Machine-learning estimates, not calculations

wurtzite AlN (P6$_{3}$mc), complex of interstitial vanadium and interstitial Cr by estimated HSE06 (remark: shallow levels aren't counted) -> E(4+/3+) - E$_{VBM}$ 1.07 eV
HfZrO4 (Pc), C on O's site next to In on Zr's site, an ordered alloy by ML-predicted HSE06 (remark: shallow levels aren't counted) -> E(3+/+) - E$_{VBM}$ 3.1 eV
β-Ga$_{2}$O$_{3}$, $\mathrm{Cl_{i}}$-$\mathrm{Zn_{Ga}}$ by ML-HSE06 (remark: shallow levels aren't counted) -> E(-/2-) - E$_{VBM}$ 4.03 eV
wurtzite GaN (P63mc), C on Ga's site next to Zr on Ga's site by ML-predicted HSE06 (remark: shallow levels aren't counted) -> E(+/0) - E$_{VBM}$ 2.98 eV
2H-MoS$_{2}$ (P6$_{3}$/mmc), $\mathrm{V_{S}}$-$\mathrm{Mg_{Mo}}$ by ML-estimated HSE06 (remark: shallow levels aren't counted) -> E(-/2-) - E$_{VBM}$ 0.93 eV
zinc blende GaP, $\mathrm{F_{i}}$-$\mathrm{Li_{Ga}}$ by estimated HSE06 (remark: shallow levels aren't counted) -> E(+/0) - E$_{VBM}$ 0.1 eV
zinc blende SiGe, $\mathrm{Ni_{i}}$-$\mathrm{Be_{Ge}}$, an ordered alloy by ML-estimated HSE06 (remark: shallow levels aren't counted) -> E(-/2-) - E$_{VBM}$ 0.79 eV
4H-SiC, $\mathrm{B_{Si}}$-$\mathrm{Au_{Si}}$ by estimated HSE06 (remark: shallow levels aren't counted) -> E(+/0) - E$_{VBM}$ 0 eV